ML estimates for possibly hypothetical materials.

H(i) in V2WO8 (Cm, #8) was studied in ML-DD-RSH-CAM (remark: further charges may be stable), where its donor level (+/0) above Ev equals 2.44 eV.
Within ML-HSE06, H(i) in KFeIO6 (P312, #149) (remark: further charges may be stable) is found to have a donor level (+/0) above Ev of 1.28 eV.
Ba(F) in BaScF5 (Immm, #71) was studied in ML-HSE06 (remark: further charges may be stable), where its donor level (+/0) above Ev equals 7.41 eV.
Within ML-DD-RSH-CAM, Nb on Hf's site in Tl2HfSi2O7 (P21/m) (remark: further charges may be stable) is found to have a donor level (+/0) above Ev of 3.18 eV.
Within ML-DD-RSH-CAM, interstitial H in ScVO4 (I41/a) (remark: further charges may be stable) is found to have a donor level (+/0) above Ev of 2.33 eV.
V(Ge) in MgGeAsP (I212121, #24) was studied in ML-r2SCAN+rVV10 with HSE06 band edges (remark: further charges may be stable), where its donor level (+/0) above Ev equals 0.33 eV.
Within ML-r2SCAN+rVV10 with HSE06 band edges, P(Si) in SiS2 (silicon(IV) sulfide) (P21/c, #14) (remark: further charges may be stable) is found to have a donor level (+/0) above Ev of 2.49 eV.
Within ML-r2SCAN with HSE06 band edges, F on O's site in ZnSb2O4 (P42/mbc) (remark: further charges may be stable) is found to have a donor level (+/0) above Ev of 3.25 eV.
Ag(In) in InAl2As3 (Cc, #9) was studied in ML-HSE06 (remark: further charges may be stable), where its donor level (+/0) above Ev equals 0.01 eV.
Within ML-DD-RSH-CAM, Li(i) in Sr3WO6 (tristrontium tungstate) (R-3, #148) (remark: further charges may be stable) is found to have a donor level (+/0) above Ev of 5.09 eV.
Within ML-r2SCAN with HSE06 band edges, Mn(Mg) in SrLaMgTaO6 (Pc, #7) (remark: further charges may be stable) is found to have a donor level (+/0) above Ev of 3.01 eV.
Within ML-r2SCAN with HSE06 band edges, Al(Zn) in tetragonal spinel dizinc titanate (remark: further charges may be stable) is found to have a donor level (+/0) above Ev of 3.59 eV.
Within ML-HSE06, Ti on Al's site in In7AlP8 (F-43m) (remark: further charges may be stable) is found to have a donor level (+/0) above Ev of 0.65 eV.
In on Cd's site in Cd3BeSe4 (P-43m) was studied in ML-HSE06 (remark: further charges may be stable), where its donor level (+/0) above Ev equals 2.09 eV.
Within ML-r2SCAN with HSE06 band edges, F(O) in X1 phase yttrium monosilicate (remark: further charges may be stable) is found to have a donor level (+/0) above Ev of 5.66 eV.
B(O) in AlB7Te4O24 (P21/c, #14) was studied in ML-HSE06 (remark: further charges may be stable), where its donor level (+/0) above Ev equals 2.86 eV.
Within ML-r2SCAN+rVV10 with HSE06 band edges, Zr(Sm) in NaSmTe2 (R-3m, #166) (remark: further charges may be stable; 4f levels left out) is found to have a donor level (+/0) above Ev of 1.32 eV.
Within ML-DD-RSH-CAM, Ba(Cu) in BaCuSeF (P4/nmm, #129) (remark: further charges may be stable) is found to have a donor level (+/0) above Ev of 2.78 eV.
O vacancy in Zn2GeO4 (Imma) was studied in ML-r2SCAN with HSE06 band edges (remark: further charges may be stable), where its donor level (+/0) above Ev equals 2.42 eV.
Within ML-HSE06, Cl(S) in SrY2S4 (Pnma, #62) (remark: further charges may be stable) is found to have a donor level (+/0) above Ev of 2.67 eV.
V(S) in SrZnGa2S5 (Cm, #8) was studied in ML-DD-RSH-CAM (remark: further charges may be stable), where its donor level (+/0) above Ev equals 1.82 eV.
W on Ta's site in BaTaF7 (Pa-3) was studied in ML-r2SCAN with HSE06 band edges (remark: further charges may be stable), where its donor level (+/0) above Ev equals 4.87 eV.
S(i) in CaPt2S3 (P41212, #92) was studied in ML-HSE06 (remark: further charges may be stable), where its donor level (+/0) above Ev equals 0.27 eV.
V(Hg) in Rb2Hg3Se4 (Ibam, #72) was studied in ML-r2SCAN+rVV10 with HSE06 band edges (remark: further charges may be stable), where its donor level (+/0) above Ev equals 0.53 eV.